formula, space group, case, functional, remark, result
double-layer Sn(OH)2, -, -, ML-r2SCAN+rVV10, this method failed a lab check, work of separation W_sep 0.504 J/m2
AgMg (110)/wurtzite-structured ZnO (10−10), -, -, ML-r2SCAN+rVV10 with HSE06 band edges, -, Schottky barrier to the conduction band -0.09 eV
Bi2Ag8Ga7InO19, "P1, No. 1", -, ML-DFT (r2SCAN), -, valence-band hole effective mass 3.9 m_0
Cu2VSnTe4, I-42m, "Cu migration by the interstitial mechanism, charge: 1, path: the easiest", ML-r2SCAN+rVV10 on a learned potential's paths, -, migration energy barrier 0.17 eV
ReBe2, P63/mmc, (21-30) surface, ML-DFT (r2SCAN), -, work function 4.77 eV
cobalt zirconium hexafluoride, "R-3m, No. 166", -, ML-r2SCAN+U, -, electron band mass 22.6 m_0
W3MoFe2Li2O16, "P-1, No. 2", -, ML-r2SCAN+U, -, electron band mass 25.3 m_0
Cu2ZnGeSe4 (001) with a hexagonal GaN (11-20) overlayer, -, -, ML-r2SCAN+rVV10 with HSE06 band edges, -, Ev(GaN) - Ev(Cu2ZnGeSe4) -0.83 eV
Ni5Co, "Cmmm, No. 65", -, ML-DFT (r2SCAN), -, predicted energy gap 0.00 eV
PuUCsO6, "Imma, No. 74", -, ML-DFT (r2SCAN), -, bulk modulus B 82 GPa
B2Si2O9H4, "P1, No. 1", -, ML-r2SCAN+rVV10, -, valence-band hole effective mass 7.3 m_0
L12 CuNi3, -, "Ni vacancy migration, path: the easiest", ML-r2SCAN on a learned potential's paths, -, migration energy barrier 1.07 eV
Pt3Si on 4H-SiC(0001), -, -, ML-r2SCAN with HSE06 band edges, this method failed a lab check, Schottky barrier to the conduction band 1.88 eV
YSiB2O5N, P-1, -, "ML-r2SCAN, without spin-orbit coupling, over all directions", -, electron band mass 2.64 m_0
IrCr3O, "Pm-3m, No. 221", -, ML-DFT (r2SCAN), -, ωp 3.53 eV
(100) ZnNi surface, "Pm-3m, No. 221", -, ML-DFT (r2SCAN), -, E_surf 2.11 J/m2
Fe3RhSi4, Pmma, -, ML-DFT (r2SCAN), -, ωp 3.21 eV
(100) Ti2N3 surface, "Pnma, No. 62", -, ML-DFT (r2SCAN), -, r2SCAN Ead(OH) -0.08 eV
InGaP2 (001)–Au interface, -, -, ML-DFT (r2SCAN), -, specific interface energy γi 0.44 J/m2
MnCu2O5, "Pnna, No. 52", -, ML-r2SCAN+U, -, electron band mass 2.9 m_0
AuKS, "Cmcm, No. 63", "interstitial K diffusion, ion charge: 2, path: the easiest", ML-r2SCAN+rVV10 on a learned potential's paths, -, migration energy barrier 0.18 eV
W (110)/single-layer SnS2 contact, -, -, ML-r2SCAN+rVV10 with HSE06 band edges, this method failed a lab check, Schottky barrier to the conduction band 0.97 eV
GaLa3O6, "R-3, No. 148", -, ML-DFT (r2SCAN), without LO-TO splitting, highest-frequency Γ mode without LO–TO splitting 586 cm⁻¹
wurtzite-stannite CZSiS, -, "point defect Li(Zn), growth conditions giving the lowest defect formation energy", ML-r2SCAN with HSE06 band edges, further charges may be stable, E_form (EF at midgap) -0.44 eV